Machine-learning estimates, not calculations

Compound  Functional  Remark  Work of separation [J/m²]
AgMg(110) on CaO(110) (rock salt structure)  estimated r²SCAN+rVV10  this method failed a lab check: a work of adhesion's change between two substrates  1.5
P-6m2 MoP(10-10) grown on Pm-3n Nb3Sn(110)  estimated r²SCAN+rVV10  -  4.1
Fm-3m TaC(100) grown on Pn-3m SiC2N4(100)  estimated r²SCAN+rVV10  this method failed a lab check: work of separation  1.2
P4/mmm MnAl(201) grown on Pm-3m TbZn(110)  estimated r²SCAN+rVV10  -  2.7
interface between Pt3Sn(111) and SnO2(110)  estimated r²SCAN+rVV10  this method failed a lab check: a work of adhesion's change between two substrates  1.4
Im-3m Na(100) on Pnma BiCuS2(001)  estimated r²SCAN+rVV10  this method failed a lab check: work of separation  1.1
P63/mmc Lu(10-11) on Pnma SrGd2O4(001)  estimated r²SCAN+rVV10  this method failed a lab check: work of separation  2.2
C2/m Ga2O3(100) grown on Fm-3m PbSe(111)  estimated r²SCAN+rVV10  -  0.3
Fm-3m Pt(100) grown on R-3c AlF3(11-20)  estimated r²SCAN+rVV10  this method failed a lab check: work of separation  0.3
P6_3mc CdS(0001)A grown on R-3m RbLuS2(0001)  estimated r²SCAN+rVV10  -  0.2
P6_3/mcm Hf5Al3N(10-11) grown on Fm-3m Ir(111)  estimated r²SCAN+rVV10  -  4.8
P-3m1 Er2O2Se(0001) grown on Pm-3m SrTiO3(100)  estimated r²SCAN+rVV10  -  1.4
P4_2/mnm FeGa3(111) grown on R-3m Bi2Te3(0001)  estimated r²SCAN+rVV10  -  0.8
I4_1md NbAs(103) grown on Pnma Ni2Si(100)  estimated r²SCAN+rVV10  -  2.7
P-6m2 WC(10-10) grown on F-43m InP(100)  estimated r²SCAN+rVV10  this method failed a lab check: work of separation  2.5
P4/nmm LaOF(101) grown on F-43m GaAs(111)A  estimated r²SCAN+rVV10  -  1.1